formula  symmetry  case  theory  result
ordered Ga1.5Al0.5O3 (11-23)  R-3, No. 148  -  ML-DFT-r2SCAN  OOH adsorption energy using the regularized-restored SCAN (r²SCAN) functional 3.78 eV
FeGa2  Fm-3m  (110) surface  an ML model of the study of adsorption in HSE06 (starting from r2SCAN's structures)  DFT-HSE06 adsorption energy of atomic sulfur -1.29 eV
NaSc2Mo4Nb4N11 (0001)  P-3m1, No. 164  -  an ML model of the study of adsorption in HSE06+D4 (starting from r2SCAN's structures)  adsorption energy E_ads of H2O calculated using HSE06 with the D4 dispersion correction -1.02 eV
NiIn4C2 (10-10)  P-3, No. 147  -  ML-DFT-r2SCAN  F adsorption energy (r2SCAN) -1.07 eV
TiNb14Al (112)  P4/mmm, No. 123  -  an ML model of the study of adsorption in HSE06+D4 (starting from r2SCAN's structures)  E_ads(H) from HSE06+D4 -1.25 eV
W8Ta24CuHg7 (001)  P4mm, No. 99  -  ML-RPBE  hydrogen adsorption energy calculated with the RPBE functional 0.00 eV
Mg2SnGeP4 (100)  I-4, No. 82  -  ML-RPBE  nitrogen adsorption energy calculated with the RPBE functional 0.02 eV
Ba6Ga2Sb (130)  Immm, No. 71  -  ML-RPBE  hydrogen adsorption energy calculated with the RPBE functional -0.57 eV
YPtSn (111)  F-43m, No. 216  -  an ML model of the study of adsorption in HSE06+D4 (starting from r2SCAN's structures)  E_ads(H) from HSE06+D4 -0.77 eV
MnRh4Ir (010)  Cmmm, No. 65  -  ML-RPBE  RPBE adsorption energy of CO -1.76 eV
Hf4AlN2  Cmcm  (130) surface  ML-DFT-r2SCAN  F adsorption energy (r2SCAN) -2.81 eV
Zn2AsN3 (100)  Cmc21, No. 36  -  an ML model of the study of adsorption in HSE06+D4 (starting from r2SCAN+rVV10's structures)  E_ads(O) from HSE06+D4 2.87 eV
Cu2HfSn  P63/mmc  (10-10) surface  ML-DFT-r2SCAN  OOH adsorption energy using the regularized-restored SCAN (r²SCAN) functional 2.30 eV
Zr3Sb2  I4/mmm  (001) surface  ML-RPBE  sulfur adsorption energy calculated with the RPBE functional -0.90 eV
SrPdAg (001)  Cmcm, No. 63  -  ML-RPBE  hydrogen adsorption energy calculated with the RPBE functional -0.26 eV
Ti2Rh2Zn3  C2/m  (130) surface  ML-RPBE  RPBE adsorption energy of CO -1.46 eV
Rh6ZnAl5  Immm  (103) surface  ML-RPBE  RPBE adsorption energy of CH3 0.83 eV
Ni2Pd5Sn (100)  P4/mmm, No. 123  -  ML-RPBE  hydrogen adsorption energy calculated with the RPBE functional -0.34 eV
Ca2Ni6Ge3  P-62m  (11-20) surface  ML-RPBE  RPBE adsorption energy of CH3 0.43 eV
Sc6SnBiPd2  Immm  (001) surface  ML-RPBE  RPBE adsorption energy of CO -2.06 eV
Be13Ge2 (10-1)  P-1, No. 2  -  ML-RPBE  RPBE adsorption energy of CO -1.00 eV
U2Fe21In6 (331)  Fm-3m, No. 225  -  ML-DFT-r2SCAN  Cl adsorption energy (r2SCAN) -2.17 eV
V2Ir3Pt3 (10-10)  P3m1, No. 156  -  ML-RPBE  hydrogen adsorption energy calculated with the RPBE functional -0.58 eV
Al3GaBiPb3O12  P63/mmc  (10-10) surface  ML-DFT-r2SCAN  H2O adsorption energy using the regularized-restored SCAN (r²SCAN) functional -1.08 eV